Output of a DFT surrogate for known or invented materials

Within ML-r2SCAN+rVV10 with HSE06 band edges, RuAl(110) bonded to Al<sub>2</sub>SiO<sub>5</sub>(101) (andalusite structure) is found to have an electron barrier of 2.9 eV.
Within ML-r2SCAN+rVV10 with HSE06 band edges, Ce(001) bonded to Sc<sub>2</sub>O<sub>3</sub>(110) (bixbyite structure) is found to have an electron barrier of 1.2 eV.
Within ML-r2SCAN+rVV10 with HSE06 band edges, Au(111) bonded to KMgF<sub>3</sub>(110) (cubic perovskite structure) is found to have an electron barrier of 4.3 eV.
Fe(110) bonded to C(110) (diamond structure) was studied in ML-r2SCAN+rVV10 with HSE06 band edges, where its electron barrier equals 4.0 eV.